amorphous Ge₄₁As₃₅Se₂₄ | ML-r2SCAN (remark: a learned potential made the glass) | ε_s 19.7
amorphous 41.8Nb₂O₅–45.4PbO–12.8ZrO₂ (mol%) | ML-r2SCAN (remark: a learned potential made the glass) | ε_s 23.8
amorphous 60.3La₂O₃–12.1Al₂O₃–15.5PbO–12.1SiO₂ (mol%) | ML-r2SCAN (remark: a learned potential made the glass) | ε_s 22.5
amorphous 76.5SiO₂–15.4B₂O₃–4.9Ta₂O₅–3.1P₂O₅ (mol%) | ML-r2SCAN (remark: a learned potential made the glass) | ε_s 4.32
amorphous Si₄₈H₁₈N₂₃B₁₁ (2.071 g/cm3) | ML-r2SCAN (remark: a learned potential made the glass) | ε_s 10.4
amorphous Ti oxynitride with 79% N | ML-r2SCAN (remark: a learned potential made the glass) | ε_s 35.2
amorphous B₀.₄₂P₀.₃Al₀.₂₈O₁.₂₄₃N₀.₃₇₁ | ML-r2SCAN (remark: a learned potential made the glass) | ε_s 5.29
amorphous 72.4Ta₂O₅–20.7HfO₂–6.9PbO (mol%) | ML-r2SCAN (remark: a learned potential made the glass) | ε_s 19.0
amorphous 77.3HfO₂–22.7Al₂O₃ (mol%) | ML-r2SCAN (remark: a learned potential made the glass) | ε_s 15.6
amorphous Si79Zr21 oxynitride with 18% N | ML-r2SCAN (remark: a learned potential made the glass) | ε_s 6.86
amorphous 51.5Ta₂O₅–48.5TiO₂ (mol%) | ML-r2SCAN (remark: a learned potential made the glass) | ε_s 21.8
amorphous 36.1Al₂O₃–32.7SiO₂–31.3GeO₂ (mol%) | ML-r2SCAN (remark: a learned potential made the glass) | ε_s 6.96
amorphous 36.7ZnO–18.3Ga₂O₃–34.3SnO₂–10.7SiO₂ (mol%) | ML-r2SCAN (remark: a learned potential made the glass) | ε_s 12.4
amorphous As₄₁Bi₂₁Te₂₇Se₁₁ | ML-r2SCAN (remark: a learned potential made the glass) | ε_s 27.8
amorphous Fe47In44Hf9 oxide | ML-r2SCAN (remark: a learned potential made the glass) | ε_s 16.3
amorphous 63SnO₂–37SiO₂ (mol%) | ML-r2SCAN (remark: a learned potential made the glass) | ε_s 9.9
amorphous Y₂₉Te₆₄Se₇ | ML-r2SCAN (remark: a learned potential made the glass) | ε_s 23.3
amorphous Te62Si38 oxide | ML-r2SCAN (remark: a learned potential made the glass) | ε_s 12.8
amorphous Ga28Zn28W26Ge18 oxide | ML-r2SCAN (remark: a learned potential made the glass) | ε_s 10.1
amorphous 76.5ZrO₂–19.8Bi₂O₃–3.7B₂O₃ (mol%) | ML-r2SCAN (remark: a learned potential made the glass) | ε_s 24.4
amorphous Nb₁₅Se₅₇Sn₂₈ | ML-r2SCAN (remark: a learned potential made the glass) | ε_s 25.5
amorphous 28.3Ta₂O₅–55.3TiO₂–13.2BaO–3.3Nb₂O₅ (mol%) | ML-r2SCAN (remark: a learned potential made the glass) | ε_s 22.5
amorphous 87ZnO–9.3SnO₂–3.6In₂O₃ (mol%) | ML-r2SCAN (remark: a learned potential made the glass) | ε_s 13.2
amorphous As₃₃Sb₃₁P₃₆ | ML-r2SCAN (remark: a learned potential made the glass) | ε_s 27.5
amorphous Si53Mo31K16 oxide | ML-r2SCAN (remark: a learned potential made the glass) | ε_s 6.53
amorphous As₂₈Sn₄₁Se₃₁ | ML-r2SCAN (remark: a learned potential made the glass) | ε_s 30.0
amorphous 94.2TeO₂–5.8Ta₂O₅ (mol%) | ML-r2SCAN (remark: a learned potential made the glass) | ε_s 24.4
amorphous 53.6HfO₂–21.9TiO₂–9.3La₂O₃–15.3SiO₂ (mol%) | ML-r2SCAN (remark: a learned potential made the glass) | ε_s 18.6
amorphous Sn oxynitride with 95% N | ML-r2SCAN (remark: a learned potential made the glass) | ε_s 19.2
amorphous Si69Mg20Y11 oxide | ML-r2SCAN (remark: a learned potential made the glass) | ε_s 6.32
amorphous 84Ta₂O₅–10Bi₂O₃–6La₂O₃ (mol%) | ML-r2SCAN (remark: a learned potential made the glass) | ε_s 20.4
amorphous Hf44La37Si19 oxide | ML-r2SCAN (remark: a learned potential made the glass) | ε_s 18.0